Estimated by a model fitted to DFT

According to estimated r2SCAN+rVV10, cubic YbHg (110) on a hexagonal SrIn₂P₂ (0001) substrate (remark: this method failed a lab check: work of separation) has an interfacial work of separation of 2 J m⁻².

At the estimated r2SCAN+rVV10 level, Pb (001) on rutile-type IrO₂ (101) (remark: this method has passed no lab check, and failed one on pairs that react) shows an interfacial work of separation of 1.74 J m⁻².

At the estimated r2SCAN+rVV10 level, cubic VTc (110) on a monoclinic ScNbO₄ (110) substrate (remark: this method failed a lab check: work of separation) shows an interfacial work of separation of 1.94 J m⁻².

At the estimated r2SCAN+rVV10 level, cubic NdZn (111) on a cubic C (111) substrate (remark: this method failed a lab check: work of separation) shows an interfacial work of separation of 3.81 J m⁻².

According to estimated r2SCAN+rVV10, cubic K (110) on an orthorhombic Cu₃Ge (100) substrate has an interfacial work of separation of 1.05 J m⁻².

At the estimated r2SCAN+rVV10 level, cubic Au (111) on a rhombohedral Ca₂PI (0001) substrate (remark: this method failed a lab check: work of separation) shows an interfacial work of separation of 0.34 J m⁻².

At the estimated r2SCAN+rVV10 level, P6/mmm NbB2(10-11) on Im-3m Na(100) shows an interfacial work of separation of 1.17 J m⁻².

At the estimated r2SCAN+rVV10 level, monoclinic Ni₃Sn₄ (001) on a cubic Rb₂Te (111) substrate (remark: this method failed a lab check: work of separation) shows an interfacial work of separation of 0.34 J m⁻².

According to estimated r2SCAN+rVV10, tetragonal WSi₂ (110) on a cubic YbIn (100) substrate has an interfacial work of separation of 2.51 J m⁻².

According to estimated r2SCAN+rVV10, cubic Cu₃VS₄ (100) on a cubic NaCl (100) substrate has an interfacial work of separation of 0.56 J m⁻².

At the estimated r2SCAN+rVV10 level, rhombohedral CuCrO₂ (011̄2) on a hexagonal InGaO₃ (112̄0) substrate shows an interfacial work of separation of 1.25 J m⁻².

At the estimated r2SCAN+rVV10 level, P63/mmc Er(0001) on I41/amd TbPO4(100) (remark: this method failed a lab check: work of separation) shows an interfacial work of separation of 1.76 J m⁻².